{"compound": "hexagonal CrCoGe", "space_group": "P6_3/mmc, hexagonal", "system": "neutral Cr monovacancy, Cr-rich conditions", "method": "ML-DFT (r2SCAN)", "formation energy [eV]": 0.28}
{"compound": "Cu(111)/ThO2(111) (fluorite type) stack", "method": "ML-r2SCAN+rVV10 with HSE06 band edges", "electron barrier height [eV]": 2.56}
{"compound": "monoclinic Rb2InCl4F2", "space_group": "C2/m, monoclinic", "method": "ML-r2SCAN+rVV10", "formation energy from the elements [eV atom⁻¹]": -2.08}
{"compound": "hexagonal Mg14ZrCu", "space_group": "P-6m2, hexagonal", "method": "ML-DFT (r2SCAN)", "Drude plasma frequency [eV]": 3.87}
{"compound": "triclinic Ti28H24N8O10Zn", "space_group": "P-1, triclinic", "method": "ML-hybrid DFT (HSE06)", "estimated E_gap [eV]": 0.00}
{"compound": "Cu2Au2TiS4", "space_group": "P42/mcm", "system": "(100) surface, from the bulk band edges", "method": "ML-DFT (r2SCAN)", "ionization potential (IP) [eV]": 5.02}
{"compound": "triclinic FrCsTeSe3", "space_group": "P-1, triclinic", "system": "at T = 300 K", "method": "ML-r2SCAN+rVV10", "κ_L (isotopically pure) [W m-1 K-1]": 0.296}
{"compound": "Ba31Ru", "space_group": "P4/mmm", "method": "ML-DFT (r2SCAN)", "estimated E_gap [eV]": 0.00}
{"compound": "trigonal Al4GeSnAs4", "space_group": "P3m1, trigonal", "method": "ML-hybrid DFT (HSE06)", "formation energy from the elements [eV atom⁻¹]": -0.45}
{"compound": "W(110)/N-terminated TaN(0001) (tungsten carbide structure) stack", "method": "ML-r2SCAN+rVV10", "remark": "this method failed a lab check", "W_sep [J/m²]": 5.82}
{"compound": "(10-14) rhombohedral Hf surface", "space_group": "R-3m, rhombohedral", "method": "ML-r2SCAN+rVV10", "electron work function [eV]": 3.62}
{"compound": "amorphous SiO2/HfO2 with an oxide layer of 50% Ac and 50% Te", "method": "ML-DFT (r2SCAN)", "remark": "a learned potential made the glass; this method failed a lab check; the HfO2 is largely crystalline", "gate threshold voltage shift [V]": -0.660}
{"compound": "cubic SrCl2(111) on top of cubic BaZrO3(100)", "method": "ML-r2SCAN+rVV10 with HSE06 band edges", "VBM of the film relative to the substrate [eV]": -0.79}
{"compound": "(02-1) triclinic MgAg7B7Te7S8 surface", "space_group": "P-1, triclinic", "method": "ML-DFT (r2SCAN)", "ionization potential (IP) [eV]": 5.31}
{"compound": "TiTe2/1L-SnS", "method": "ML-r2SCAN+rVV10 with HSE06 band edges", "remark": "this method failed a lab check", "electron barrier height [eV]": 1.72}
{"compound": "monoclinic Mg2TiNbO6", "space_group": "P2_1/m, monoclinic", "method": "ML-r2SCAN+U", "effective hole mass [m0]": 8.6}